None of the values below was calculated or measured; each is a machine-learned estimate of what the named method would yield. Some random noise has been added.

The defect-pair binding energy obtained with surrogate HSE06 for Se at a site normally held by O and the Si monovacancy side by side in Si2N2O (Cmc21) (remark: all defects neutral) is 5.3 eV.
The surrogate HSE06 number for the complex binding energy (sum of the two neutral formation energies minus that of the neutral pair) of interstitial Ta directly beside interstitial Zr in 3C-SiC is about 3.3 eV.
With the surrogate HSE06 functional, the neutral binding energy (referenced to the two isolated neutral defects, positive if pairing is favoured) for an interstitial N atom and one S atom in place of a host O atom in adjacent positions in the Ga2O3 lattice works out to 0.7 eV.
For the defect-defect binding energy of Co at a site normally held by Hf with one S atom in place of a host O atom as its nearest neighbour in HfO2 (P21/c) (remark: all defects neutral), surrogate HSE06 yields about 2.44 eV.
Our surrogate HSE06 estimate of the pair binding energy for the F_Sb substitutional defect and one As atom in place of a host Sb atom in adjacent positions in the zinc-blende GaSb lattice (remark: all defects neutral) is 0.58 eV.
As for the nearest-neighbour configuration of a single Mn interstitial and an interstitial Li atom in cubic BN, the neutral binding energy (referenced to the two isolated neutral defects, positive if pairing is favoured) with surrogate HSE06 comes out at 1.8 eV.
Surrogate HSE06 | one Cr atom in an interstitial position adjacent to the Hf_i defect in BeO | pairing energy (isolated neutral defects minus neutral pair, positive if bound) | about 0.70 eV
Q: What is the surrogate HSE06 binding energy (separated minus paired, all defects neutral) for the 1NN complex of the F-on-O substitution with Fe on the Sc sublattice in Sc2O3? A: 1.6 eV.
The surrogate HSE06 value of the pairwise binding energy for InGaZnO4 with Co on the In sublattice sitting right next to the Se_O substitutional defect (remark: all defects neutral) is about 0.9 eV.
